These calculated values have been blurred a little, so none is exact.

In the case of V(Ga)-mediated Fe(Ga) diffusion in zincblende GaSb (q=-3, unpaired electrons: 5), the migration barrier (in all three dimensions) from approximate r2SCAN is 0.9 eV.
Question: For H hopping between interstitial positions in wurtzite BeO (q=-1), what is the migration barrier (within the (0 0 1) plane) in approximate r2SCAN? Answer: about 1.13 eV.
In the case of Ga hopping between interstitial positions in rhombohedral YOF (q=+3) (remark: In r2SCAN a form with the displaced host atom further from the guest, or the host further rearranged, lies up to 0.4 eV below the lowest compact form; In r2SCAN the search met a form with two or more host atoms on other elements' sites, 2.1 eV under the path's top), the migration barrier (within the (0 0 1) plane) from approximate r2SCAN is 1.3 eV.
Going by approximate r2SCAN, the migration barrier (in all three dimensions) for O hopping between interstitial positions in diamond-cubic C (q=0) should be 2.93 eV.
Result for Li hopping between interstitial positions in zincblende ZnS (q=+1), approximate r2SCAN level, migration barrier (in all three dimensions): about 0.69 eV.
With approximate HSE06, the migration barrier (in all three dimensions) for Mg hopping between interstitial positions in zincblende InP (q=+2) is about 0.63 eV.
Here the migration barrier (along [0 0 1]) for H hopping between interstitial positions in hcp Ru is given by approximate r2SCAN as about 0.8 eV.
If approximate r2SCAN is used for Sn hopping between interstitial positions in polar orthorhombic HfO2 (q=+4) (remark: r2SCAN's barrier changed by +0.41 eV from the smaller supercell to the larger, so it may not be converged in the cell's size), the resulting migration barrier (along [0 0 1]) is about 2.3 eV.
